Estimates for ideal, clean interfaces

According to estimated r²SCAN+rVV10, Pt(100) (Fm-3m)/Au(110) (Fm-3m) has a work of separation of 3.3 J/m².

At the estimated r²SCAN+rVV10 level, SrF2(110) (Fm-3m)/Ca2V2O7(001) (P-1) shows a work of separation of 0.7 J/m².

According to estimated r²SCAN+rVV10, I-42d ZnSnAs2(100) on Pbca PdSe2(001) has a work of separation of 0.58 J/m².

According to estimated r²SCAN+rVV10, NdZn(111) (Pm-3m)/KCl(100) (Fm-3m) (remark: this method failed a lab check: work of separation) has a work of separation of 0.48 J/m².

According to estimated r²SCAN+rVV10, Fm-3m Co(111) on Pm-3m Cu3Au(100) has a work of separation of 3.57 J/m².

According to estimated r²SCAN+rVV10, Al(111) in contact with Ga2O3(11−20) (corundum structure) (remark: this method failed a lab check: a work of adhesion's change between two substrates) has a work of separation of 1.83 J/m².

At the estimated r²SCAN+rVV10 level, Nb2C(201) (Pnma)/Tb(0001) (P63/mmc) shows a work of separation of 3.68 J/m².

According to estimated r²SCAN+rVV10, Pt2B(0001) (P63/mmc)/LaYO3(110) (Pnma) (remark: this method failed a lab check: work of separation) has a work of separation of 1.58 J/m².

According to estimated r²SCAN+rVV10, NiSb2(010) (Pnnm)/KErS2(0001) (R-3m) (remark: this method failed a lab check: work of separation) has a work of separation of 0.3 J/m².

At the estimated r²SCAN+rVV10 level, Ti6Ge5(110) (Ibam)/MnIr(101) (P4/mmm) shows a work of separation of 3.78 J/m².

According to estimated r²SCAN+rVV10, Ni3C(01-12) (R-3c)/GaBO3(10-11) (R-3c) (remark: this method failed a lab check: work of separation) has a work of separation of 1.58 J/m².

At the estimated r²SCAN+rVV10 level, Sr2NI(0001) (R-3m)/La2O3(0001) (P-3m1) shows a work of separation of 0.25 J/m².

At the estimated r²SCAN+rVV10 level, MgTiO3(0001) (R-3)/RuP2(010) (Pnnm) shows a work of separation of 0.51 J/m².

At the estimated r²SCAN+rVV10 level, TaB(010) (Cmcm)/Tm(10-10) (P63/mmc) shows a work of separation of 3.93 J/m².

According to estimated r²SCAN+rVV10, Mo3Ga(100) (Pm-3n)/Mo5Si3(100) (I4/mcm) has a work of separation of 4.69 J/m².

According to estimated r²SCAN+rVV10, RuAl(111) (Pm-3m)/Os(0001) (P63/mmc) has a work of separation of 4.84 J/m².

At the estimated r²SCAN+rVV10 level, TaS2(0001) (P63/mmc)/BaMoO3(100) (Pm-3m) shows a work of separation of 1.71 J/m².

According to estimated r²SCAN+rVV10, BaSnO3(110) (Pm-3m)/Pb2OClF(010) (Cmme) has a work of separation of 0.96 J/m².

At the estimated r²SCAN+rVV10 level, PdGa(100) (P213)/SiC2N4(100) (Pn-3m) (remark: this method failed a lab check: work of separation) shows a work of separation of 0.78 J/m².

According to estimated r²SCAN+rVV10, Au(111) (Fm-3m)/KHgF3(100) (Pm-3m) (remark: this method failed a lab check: work of separation) has a work of separation of 1.06 J/m².

At the estimated r²SCAN+rVV10 level, Hf5Ge3(10-10) (P63/mcm)/Pd4S(100) (P-421c) shows a work of separation of 4.74 J/m².

According to estimated r²SCAN+rVV10, Yb(111) (Fm-3m)/SrSn(001) (Cmcm) has a work of separation of 1.28 J/m².

According to estimated r²SCAN+rVV10, Mo(100) (Im-3m)/TiAl3(001) (I4/mmm) has a work of separation of 4.23 J/m².

At the estimated r²SCAN+rVV10 level, K2PdCl4(201) (P4/mmm)/CdS(110) (F-43m) shows a work of separation of 0.31 J/m².